Surrogate-model predictions

Crystal & Theory & Remark & Result \\
\hline
CoGa(110) on magnesium metavanadate (001) & estimated r²SCAN+rVV10 & this method failed a lab check: work of separation & work of separation (WoS) 0.84 J m⁻² \\
ruthenium dioxide (110) on copper gallium diselenide (101) & estimated r²SCAN+rVV10 & this method failed a lab check: work of separation & work of separation (WoS) 1.23 J m⁻² \\
lanthanum monoselenide (100) on thallium hexachloroplatinate (100) & estimated r²SCAN+rVV10 & this method failed a lab check: work of separation & work of separation (WoS) 0.74 J m⁻² \\
Pd$_{2}$B(010) on pentamolybdenum trisilicide (101) & estimated r²SCAN+rVV10 & - & work of separation (WoS) 3.68 J m⁻² \\
tungsten disilicide (001) on NdMg$_{2}$(111) & estimated r²SCAN+rVV10 & - & work of separation (WoS) 3.16 J m⁻² \\
titanium(0001) on zinc metatitanate (10$\bar{1}$4) & estimated r²SCAN+rVV10 & this method failed a lab check: work of separation & work of separation (WoS) 3.47 J m⁻² \\
scandium monosulfide (100) on neodymium antimonide (100) & estimated r²SCAN+rVV10 & - & work of separation (WoS) 0.62 J m⁻² \\
dysprosium dihydride (111) on palladium silicide (10$\bar{1}$0) & estimated r²SCAN+rVV10 & - & work of separation (WoS) 2.81 J m⁻² \\
tungsten disulfide (0001) on SrAgP(0001) & estimated r²SCAN+rVV10 & - & work of separation (WoS) 0.8 J m⁻² \\
zirconium nitride (100) on nickel disilicide (111) & estimated r²SCAN+rVV10 & - & work of separation (WoS) 2.17 J m⁻² \\
film of cobalt(0001) on wurtzite-type aluminum nitride (11$\bar{2}$0) & estimated r²SCAN+rVV10 & this method failed its lab check & interfacial cleavage energy 2.25 J m⁻² \\
I4/mmm TiGa3(112) on Cmc21 Si2N2O(110) & estimated r²SCAN+rVV10 & this method failed a lab check: work of separation & work of separation (WoS) 2.01 J m⁻² \\
film of indium(101) on β-NaFeO2-type magnesium silicon nitride (100) & estimated r²SCAN+rVV10 & this method failed its lab check & interfacial cleavage energy 1.28 J m⁻² \\
titanium nitride (100) on Li$_{2}$PdO$_{2}$(001) & estimated r²SCAN+rVV10 & this method failed a lab check: work of separation & work of separation (WoS) 1.53 J m⁻² \\
Pm-3m VRh3(110) on C2/m Ni3Sn4(001) & estimated r²SCAN+rVV10 & - & work of separation (WoS) 3.54 J m⁻² \\
bismuth telluride (0001) on TlErS$_{2}$(0001) & estimated r²SCAN+rVV10 & - & work of separation (WoS) 0.21 J m⁻² \\
film of cadmium(0001) on FeB-type zirconium monosilicide (111) & estimated r²SCAN+rVV10 & this method has passed no lab check, and failed one on pairs that react & interfacial cleavage energy 1.59 J m⁻² \\
platinum silicide (100) on ytterbium disilicide (11$\bar{2}$0) & estimated r²SCAN+rVV10 & - & work of separation (WoS) 2.36 J m⁻² \\
CuAu(101) on Mo-ended Mo3Si(110) (A15 structure) & estimated r²SCAN+rVV10 & this method has passed no lab check, and failed one on pairs that react & interfacial cleavage energy 3.42 J m⁻² \\
LaNi$_{2}$(111) on tin monosulfide (100) & estimated r²SCAN+rVV10 & this method failed a lab check: work of separation & work of separation (WoS) 1.93 J m⁻² \\
Ti$_{3}$O(0001) on TaMoN(001) & estimated r²SCAN+rVV10 & - & work of separation (WoS) 3.39 J m⁻² \\
Cs$_{2}$PtC$_{2}$(10$\bar{1}$0) on silver aluminum sulfide (103) & estimated r²SCAN+rVV10 & - & work of separation (WoS) 0.65 J m⁻² \\
copper germanium telluride (101) on cubic lanthanum(111) & estimated r²SCAN+rVV10 & - & work of separation (WoS) 2.18 J m⁻² \\
bismuth scandate (010) on neodymium scandate (001) & estimated r²SCAN+rVV10 & - & work of separation (WoS) 2.67 J m⁻² \\